InGaAs (25% In)/Al0.875Ga0.125As0.25Sb0.75, pseudomorphic on AlAs0.4375Sb0.5625(001) was studied in ML-HSE06 + spin-orbit coupling (remark: this method failed a lab check), where its hole barrier from the first layer into the second equals -0.1 eV.

Within ML-r2SCAN, the (001) facet of orthorhombic B2 Co2 Cr1 Mo1 (space group Pmn2_1, orthorhombic) is found to have a surface energy of 3.4 J/m².

Within ML-r²SCAN+rVV10, a neutral Se vacancy in Sb4As2Pt6Se11 (space group C2/m) (Se-rich) is found to have a formation energy of 2.1 eV.

A pair of Ce_Li and Li_Ce antisite defects in orthorhombic Ce3 Li1 S6 (space group Cmc2_1, orthorhombic) (charge: 0) was studied in ML-r²SCAN+rVV10, where its energy to exchange two nearby atoms equals 1.2 eV.

magnesium germanium oxynitride glass (Mg0.59Ge0.41O1.115N0.197) was studied in an ML model of a learned potential, where its density equals 3.5 g/cm³.

Within ML-r²SCAN+rVV10, the ZrSe2 monolayer/Tl(10-10) interface is found to have a unrelaxed work of separation of 0.5 J/m².

The (100) surface of Mn2IrPtAlSi (space group P21/m) was studied in ML-r2SCAN, where its work function equals 4.0 eV.

Within ML-r²SCAN+rVV10, the GeBr2 bilayer (remark: this method failed a lab check) is found to have a work of separation of 0.21 J/m².